Surrogate-model predictions

formula, symmetry, case, method, remark, result
wurtzite AlN, -, La on Al's site next to P on N's site, surrogate HSE06, shallow levels aren't counted, transition level above valence band (+3/+2) 0.59 eV
α-quartz SiO2, -, V_O defect and substitutional K on the Si site on neighbouring sites, ML-predicted HSE06, shallow levels aren't counted, ε(-2/-3) referenced to the valence band edge 5.75 eV
AlAs, -, "0 state of Ar in interstitial configuration, zinc-blende", ML-estimated HSE06, -, diffusion barrier 1.15 eV
rhombohedral LaAlO3, -, substitutional Mn on the Al site and an interstitial O atom on neighbouring sites, estimated HSE06, -, binding energy associated with Mn_Al(+2) + O_i(0) → Mn_Al–O_i(+2) 0.41 eV
4H-SiC, -, diffusing Ta interstitials in charge state +3, estimated r2SCAN, -, energy barrier for diffusion (excluding formation) 2.05 eV
diamond-cubic Ge, -, Se atom occupying a Ge site beside substitutional Sb on the Ge sublattice, surrogate HSE06, -, E_B (neutral) 0.34 eV
Si2N2O, Cmc21, "Ta migration by the interstitial mechanism, orthorhombic, charge 0", surrogate r2SCAN, -, migration barrier 0.87 eV
CaF2, -, "interstitial Y atoms in the +1 charge state, fluorite-type", surrogate r2SCAN, -, rate-limiting migration barrier 1.84 eV
monoclinic HfO2, -, nearest-neighbor pair of a V_O vacancy and Ni at a Hf site, ML-HSE06, shallow levels aren't counted, "0/-1 level, VBM-referenced 4.2 eV"
HfZrO4, Pc, "Na substituting for Hf beside a Cu_Zr substitution, an ordered alloy", ML-HSE06, shallow levels aren't counted, energy of the -4/-5 transition above the valence band top 2.43 eV
wurtzite GaN, P63mc, Ti_Ga-F_i complex, ML-predicted HSE06, -, E_B (neutral) 3.15 eV
rutile TiO2, P42/mnm, vacant Ti site beside As substituting for O, ML-predicted HSE06, shallow levels aren't counted, thermodynamic charge transition level (+1/-1) from the valence band 2.25 eV
bixbyite In2O3, -, nearest-neighbour pair of Li at an interstitial site and C substituting for O, ML-predicted HSE06, -, reaction energy gain for C_O(+2) + Li_i(+1) + 3 e⁻ → C_O–Li_i(0) 0.14 eV
hexagonal La2O3, -, nearest-neighbour configuration of B at a site normally held by La and Ag occupying one La site, ML-estimated HSE06, -, binding energy in the neutral charge state 0.73 eV
HfSiO4, I41/amd, "P migration by the vacancy mechanism, zircon-type, on O's site, paired with a vacancy of O, charge +1", ML-predicted r2SCAN, -, long-range migration barrier 2.65 eV
MgO, -, "mobile interstitial Ga [-1], rock-salt", estimated HSE06, -, activation energy for migration 0.81 eV
sphalerite ZnSe, -, one Ga atom in place of a host Zn atom immediately neighbouring one Li atom in an interstitial position, estimated HSE06, -, binding energy (positive if they attract) (Ga_Zn(+1) + Li_i(+1) → Ga_Zn–Li_i(+2)) -0.34 eV
theta-Al2O3, C2/m, Ga on Al's site next to interstitial Mn, estimated HSE06, -, binding energy when E_F lies at the valence band's top 0.01 eV
cubic BN, -, substitutional Be on the B sublattice paired with a Cu_i interstitial, estimated HSE06, -, binding energy of the -2 complex -0.04 eV
Si, Fd-3m, "C migration by the interstitial mechanism, diamond-cubic, charge +2", ML-predicted r2SCAN, -, long-range migration barrier 0.55 eV
diamond, -, Sb on C's site next to interstitial Li, surrogate HSE06, -, energy gain upon Sb_C(+1) + Li_i(+1) → Sb_C–Li_i(+2) -0.72 eV
BeO, -, "Hf_Be with a neighbouring V_Be [0], wurtzite", estimated r2SCAN, -, rate-limiting migration barrier 2.51 eV
tetragonal SrTiO3, I4/mcm, N on the O site next to W on the Ti site, ML-HSE06, shallow levels aren't counted, location of ε(+6/+5) above the valence band edge 1.24 eV
monoclinic ZrO2, -, "extra, interstitial Li atom beside interstitial Fe", ML-predicted HSE06, -, equilibrium binding energy at mid-gap -0.09 eV